Surrogate-model predictions

F-43m CdTe(100) on Pnnm PtO2(110); ML-estimated r2SCAN+rVV10; interface separation energy: 1.7 J m⁻²
Mo2N(001)/Ta2Se(001); ML-estimated r2SCAN+rVV10; interface separation energy: 1.13 J m⁻²
Sc3InN(110)/rhombohedral LaAlO3(10-14); ML-estimated r2SCAN+rVV10 (remark: this method failed a lab check: work of separation); interface separation energy: 1.64 J m⁻²
Sr2Nb5O9(001)/TiO2(100) (P42/mnm); ML-estimated r2SCAN+rVV10 (remark: this method failed a lab check: work of separation); interface separation energy: 1.68 J m⁻²